Surrogate-model predictions for known or invented materials

Compound & Functional & Remark & Ideal work of separation [J m-2] \\
\hline
Ta2Si (101) grown on GaAs (111)B & ML-r2SCAN+rVV10 & this method failed a lab check & 2.92 \\
monoclinic BiVO4 (010) grown on GaP (110) & ML-r2SCAN+rVV10 & this method failed a lab check & 0.75 \\
PbF2 (110) grown on CsCl (100) & ML-r2SCAN+rVV10 & this method failed a lab check & 0.38 \\
Fm-3m TaN(100) on P-1 ThZrO4(101) [baddeleyite (-101)] & ML-r2SCAN+rVV10 & this method failed a lab check & 1.79 \\